Calculated results with some random noise added

We ran approximate HSE06 on a F–vacancy defect pair (F_O–V_O) in hafnon (HfSiO4) (remark: the host may rearrange around F_O(-1)) and found that its Eb ((F_O-V_O)⁻³ from F_O⁻¹ + V_O⁻², positive = bound) is 0.43 eV.
We ran approximate HSE06 on a Ca–Si defect pair (Ca_Ga–Si_Ga) in wurtzite GaN in P63mc, No. 186 and found that its Eb ((Ca_Ga-Si_Ga)⁺¹ from Ca_Ga⁰ + Si_Ga⁺¹, positive = bound) is 0.61 eV.
We ran approximate HSE06 on a C–C defect pair (C_O–C_O) in α-quartz SiO2 (remark: the host may rearrange around C_O–C_O(+2)) and found that its (+2/0) transition level above the valence band is 1.85 eV.
When an Au–Te defect pair (Au_Si–Te_Si) in diamond cubic Si is calculated with approximate HSE06, the Eb ((Au_Si-Te_Si)⁺¹ from Au_Si⁻¹ + Te_Si⁺², positive = bound) is 1.24 eV.
When interstitial K (K_i) diffusion in MgO in Fm-3m, No. 225 (rock-salt, +1 charge state) is calculated with approximate r²SCAN (remark: The lowest form's or the saddle's largest moves, in the smaller cell and then in HSE06, add up to over 0.8 Å, so HSE06's value is less sure), the energy barrier for three-dimensional migration is 1.14 eV.
When a Nb–Si defect pair (Nb_Hf–Si_Hf) in monoclinic HfO2 is calculated with approximate HSE06, the (0/-1) acceptor level above the valence band is 4.67 eV.
We ran approximate HSE06 on Pd migration by the interstitial mechanism in GaAs in F-43m (zinc-blende, charge 0) and found that its energy barrier for three-dimensional migration is 0.24 eV.
We ran approximate r²SCAN on interstitial Mo (Mo_i) diffusion in BN in P63/mmc, No. 194 (hexagonal, +2 charge state, unpaired electrons: 2) and found that its (0 0 1) in-plane migration barrier is 2.04 eV.
When a C–C defect pair (C_Al–C_O) in alpha-Al2O3 is calculated with approximate HSE06 (remark: the host may rearrange around C_Al–C_O(+7); C_Al–C_O(+7) may not be converged; C_O(+6) may not be converged; a level of C_Al–C_O may be missing), the Eb ((C_Al-C_O)⁺⁷ from C_Al⁺¹ + C_O⁺⁶, positive = bound) is 0.67 eV.
We ran approximate HSE06 on a Sn–O defect pair (Sn_Ga–O_i) in InGaZnO4 in P2/m, No. 10 (ordered alloy) (remark: Sn_Ga–O_i(+1) is lower with its parts further apart) and found that its (+1/-1) transition level above the valence band is 1.85 eV.
When a Sn–vacancy defect pair (Sn_Ga–V_O) in β-Ga2O3 in C2/m, No. 12 is calculated with approximate HSE06 (remark: Sn_Ga–v_O(+3) has rearranged away from the named sites), the Eb ((Sn_Ga-V_O)⁺³ from Sn_Ga⁺¹ + V_O⁺², positive = bound) is -0.92 eV.
When a Be–Zn defect pair (Be_In–Zn_In) in zinc blende InP is calculated with approximate HSE06, the Eb ((Be_In-Zn_In)⁻² from Be_In⁻¹ + Zn_In⁻¹, positive = bound) is 0.06 eV.
When Be on Si's site next to P on C's site in 4H-SiC in P63mc is calculated with approximate HSE06, the (0/-1) acceptor level above the valence band is 0.76 eV.
We ran approximate r²SCAN on V_Ni-mediated Pt_Ni diffusion in NiSi2 in Fm-3m, No. 225 (fluorite-type) (remark: In r2SCAN the search met a form with two or more host atoms on other elements' sites, 3.0 eV under the path's top; The r2SCAN search in 96 sites also met a path whose top is at only about 2.9 eV) and found that its energy barrier for three-dimensional migration is 4.47 eV.
When interstitial Mn (Mn_i) diffusion in ZnO in P63mc, No. 186 (wurtzite, +2 charge state, unpaired electrons: 5) is calculated with approximate r²SCAN, the energy barrier for three-dimensional migration is 0.58 eV.
We ran approximate HSE06 on a N–Y defect pair (N_O–Y_Hf) in HfZrO4 in Pc, No. 7 (ordered alloy) (remark: the host may rearrange around N_O–Y_Hf(+4); N_O–Y_Hf(+4) may not be converged; the host may rearrange around N_O(+5); N_O(+5) may not be converged) and found that its Eb ((N_O-Y_Hf)⁺⁴ from N_O⁺⁵ + Y_Hf⁻¹, positive = bound) is 1.4 eV.
We ran approximate HSE06 on Ge on C's site next to N on C's site in C in Fd-3m and found that its Eb ((Ge_C-N_C)⁰ from Ge_C⁰ + N_C⁰, positive = bound) is 1 eV.
We ran approximate HSE06 on a La–N defect pair (La_Zr–N_O) in monoclinic ZrO2 (remark: the host may rearrange around La_Zr–N_O(+5); La_Zr–N_O(+5) may not be converged; the host may rearrange around La_Zr–N_O(+4)) and found that its (+5/+4) transition level above the valence band is 1.13 eV.
When a C–Sc defect pair (C_N–Sc_Al) in wurtzite AlN is calculated with approximate HSE06, the Eb ((C_N-Sc_Al)⁻¹ from C_N⁻¹ + Sc_Al⁰, positive = bound) is 0.35 eV.
When a C–H defect pair (C_As–H_i) in cubic BAs is calculated with approximate HSE06, the Eb ((C_As-H_i)⁰ from C_As⁻¹ + H_i⁺¹, positive = bound) is 1.76 eV.
We ran approximate r²SCAN on B migration by the interstitial mechanism in LaAlO3 in R-3c (rhombohedral, charge +3) and found that its (0 0 1) in-plane migration barrier is 1.17 eV.
When F on O's site next to a vacancy of Zr in ZrSiO4 in I41/amd is calculated with approximate HSE06 (remark: the host may rearrange around F_O–v_Zr(+2); a lower state of F_O–v_Zr(+2) may be missing; the host may rearrange around v_Zr(+1); a lower state of v_Zr(+1) may be missing), the Eb ((F_O-V_Zr)⁺² from F_O⁺¹ + V_Zr⁺¹, positive = bound) is 1.45 eV.
When an Al–Ga defect pair (Al_Ge–Ga_Ge) in rutile GeO2 in P42/mnm, No. 136 is calculated with approximate HSE06 (remark: the host may rearrange around Al_Ge–Ga_Ge(+1)), the Eb ((Al_Ge-Ga_Ge)⁺¹ from Al_Ge⁰ + Ga_Ge⁰ + h⁺, positive = bound) is 0.43 eV.
We ran approximate HSE06 on a Ga–H defect pair (Ga_Cd–H_i) in zinc blende CdTe and found that its (+2/0) transition level above the valence band is 0.56 eV.